NiDy2Se4 (space group Pnma, No. 62), (100)-oriented surface by an ML model of the study of adsorption in HSE06 (starting from r2SCAN's structures) => adsorption energy of H by HSE06 0.28 eV
SrMo3O10 (space group P21/c, No. 14), interstitial H atom by ML-HSE (remark: further charges may be stable) => transition level above valence band (+1/0) 3.07 eV
YSF(0001)/ZrSiO4(100) heterojunction by ML-r2SCAN+rVV10 with HSE06 band edges => valence offset (film less substrate) 2.19 eV
Sc14MnSi7B17Ir35 (space group P4/mbm, No. 127) by ML-r²SCAN => resistivity at 300 K 54 μΩ cm
Cs2NaYI6 (space group Fm-3m, No. 225), (100)-oriented surface, from the bulk band edges by ML-r2SCAN+rVV10 => ionization potential 5.79 eV
Sr5Ag2P6 (space group Pbam, No. 55) by ML-r2SCAN+rVV10 => bulk modulus 57 GPa
ordered TiSe0.5S1.5 (space group R-3m, No. 166) by ML-r2SCAN+rVV10 => formation energy -1.44 eV/atom
Zr3Mo/amorphous ZrO2 by ML-r²SCAN (remark: a learned potential made the glass; this method failed a lab check) => effective work function 3.72 eV
As24Si43Te33 glass by ML-r2SCAN with HSE06's shift (remark: a learned potential made the glass; this method failed a lab check) => estimated Tauc gap 1.06 eV
HfSe2 monolayer/Sn(100) interface by ML-r2SCAN+rVV10 => unrelaxed work of separation 0.40 J/m²
Si0.69La0.24Y0.07O1.845 glass by ML-r²SCAN (remark: a learned potential made the glass) => static dielectric constant 9.1
PtSe2 monolayer/TiN(100) interface by ML-r2SCAN+rVV10 with HSE06 band edges (remark: this method failed a lab check) => electron barrier 0.49 eV